## Ti<sub>2</sub>MnB<sub>2</sub> in P4/mbm, (2 1 1) surface
ML-r²SCAN+rVV10 results
work function Φ: 4.1 eV

## V<sub>5</sub>WAl<sub>2</sub> in P-4m2
ML-PBEsol results
intrinsic resistivity at 300 K: 119 μΩ-cm

## Ca<sub>3</sub>Hf<sub>5</sub>ZrGe<sub>11</sub>C<sub>2</sub> in P6<sub>3</sub>/mmc, paired Hf-on-Ge and Ge-on-Hf antisites, charge: 0
ML-r2SCAN results
antisite pair formation energy (nearby sites): 3.5 eV

## TlAgP<sub>2</sub>O<sub>6</sub> in C2/c
ML-r2SCAN results
m<sub>e</sub>*: 1.0 m_0

## Ba<sub>2</sub>HgO<sub>2</sub>Br<sub>2</sub> in C2/m, 300 K
ML-r²SCAN+rVV10 results
isotopically pure κ<sub>ph</sub>: 1.8 W m⁻¹ K⁻¹

## LaBe8Rh3Se2O20 in P1
ML-r2SCAN results
effective hole mass: 9 m_0

## crystalline Hf3WN4 on amorphous HfSiO4
ML-r2SCAN results
remark: a learned potential made the glass
unrelaxed work of adhesion: 0.8 J/m²

## CaAg<sub>2</sub>WS<sub>4</sub> in Imma, (1 1 0) surface
ML-RPBE results
Cl adsorption energy (RPBE): -0.7 eV

## glassy B<sub>0.78</sub>Y<sub>0.22</sub>O<sub>1.5</sub>
ML-r2SCAN results
remark: a learned potential made the glass
static dielectric constant: 7.1

## Ba<sub>2</sub>ZrO<sub>4</sub>(001)/LaSF(001)
ML-r²SCAN+rVV10 with HSE06 band edges results
valence-band edge of Ba<sub>2</sub>ZrO<sub>4</sub> above that of LaSF: 0.9 eV

## Th<sub>2</sub>Zn<sub>15</sub>Al<sub>2</sub> in R-3m, (11-20) surface
an ML model of the study of adsorption in HSE06 (starting from r²SCAN's structures) results
fluorine adsorption energy calculated with the HSE06 hybrid functional: -1.9 eV

## Cr<sub>2</sub>PdP<sub>2</sub> in Cmcm
ML-r2SCAN results
estimated electronic band gap: 0.0 eV

## ZrTa<sub>2</sub>AlSi<sub>3</sub>Os<sub>4</sub> in Im-3m
ML-r²SCAN, quasi-harmonic to first order results
mean linear thermal expansion coefficient at 300 K from r2SCAN: 6 ppm/°C

## glassy Co<sub>0.26</sub>Zr<sub>0.22</sub>Hf<sub>0.1</sub>B<sub>0.42</sub>
ML-r2SCAN results
remark: a learned potential made the glass
formation energy relative to the pure elements: -0.4 eV per atom

## SrMn<sub>6</sub>Ir<sub>4</sub>Au<sub>2</sub> in Cmmm
ML-r2SCAN results
modulus of rigidity (G): 65 GPa

## W<sub>3</sub>Re electrode on Al<sub>2</sub>O<sub>3</sub>
ML-r2SCAN results
remark: a learned potential made the glass
unrelaxed work of adhesion: 2.5 J/m²

## Ba<sub>3</sub>Y<sub>2</sub>O<sub>6</sub> in I4/mmm, Hf at the Y position (Hf<sub>Y</sub>), defect formation energy minimized over growth conditions
ML-r²SCAN with HSE06 band edges results
remark: further charges may be stable
energy of defect formation with the Fermi level at the gap centre: -1.5 eV

## copper in Fm-3m, Y in dilute solid solution
ML-r2SCAN results
solution energy E<sub>sol</sub> (elemental solute reference): 1.1 eV

## SrLaMnVO<sub>6</sub> in Pc, (1 0 0) surface
ML-r²SCAN+U results
surface energy per unit area: 1.1 J/m²

## La<sub>5</sub>Si<sub>3</sub> on InGaP<sub>2</sub>(110)
ML-r2SCAN results
interface energy: -1.4 J/m²

## monolayer MoSi2N4 on MoSi2(110)
ML-r²SCAN+rVV10 results
rigid work of separation: 0.4 J/m²

## cubic GeTe(110)/Li<sub>2</sub>Te(111)
ML-r²SCAN+rVV10 with HSE06 band edges results
valence-band edge of GeTe above that of Li<sub>2</sub>Te: 0.6 eV

## BaLaTi<sub>2</sub>O<sub>5</sub>N in Pmc2<sub>1</sub>
ML-HSE06 results
estimated electronic band gap: 2.9 eV

## ordered Ba<sub>0.5</sub>Sr<sub>0.5</sub>TaMnN<sub>3</sub> in P2<sub>1</sub>/c
ML-r2SCAN results
effective hole mass: 5 m_0